These calculated values have been blurred a little, so none is exact

With approximate HSE06, we obtain for Mg on the Ga site next to a missing Ga atom in hexagonal GaN (remark: the host may rearrange around Mg_Ga–v_Ga(0); Mg_Ga–v_Ga can rearrange into a lower defect) a binding energy associated with Mg_Ga(-1) + v_Ga(+1) → Mg_Ga–v_Ga(0) of 0.51 eV.
With approximate HSE06, we obtain for a nearest-neighbor pair of a Zr_Hf substitution and W on the Hf site in monoclinic HfO2 in P21/c a neutral-state association energy of -0.03 eV.
Calculations on the first-neighbour pair formed by Hf at a site normally held by Ge and Si on the Ge sublattice in hexagonal GeO2 with approximate HSE06 yield a thermodynamic charge transition level (+1/0) from the valence band of 0.34 eV.
Calculations on a vacancy on the O sublattice paired with Mg substituting for Hf at nearest-neighbour distance in HfZrO4 in Pc (an ordered alloy) with approximate HSE06 yield a binding energy with the Fermi level at mid-gap of 1.07 eV.
Calculations on the C_O-Zr_Al pair in α-Al2O3 in R-3c with approximate HSE06 yield a charge-conserving binding energy for C_O(+2) + Zr_Al(+1) → C_O–Zr_Al(+3) of -0.64 eV.
Calculations on Ca on Al's site next to Zn on Al's site in wurtzite AlN with approximate HSE06 yield a binding energy for Ca_Al(0) + Zn_Al(-1) → Ca_Al–Zn_Al(-1) of 0.61 eV.
Calculations on a single F interstitial and a single Pt atom replacing Si on neighbouring sites in diamond cubic Si with approximate HSE06 (remark: at or just beyond a band edge in HSE06) yield a thermodynamic -1/-2 level above the valence band of 1.04 eV.
With approximate HSE06, we obtain for a nearest-neighbor pair of substitutional S on the O sublattice and Ga at a Si site in α-quartz SiO2 a charge-conserving binding energy for Ga_Si(-1) + S_O(+1) → Ga_Si–S_O(0) of 1.94 eV.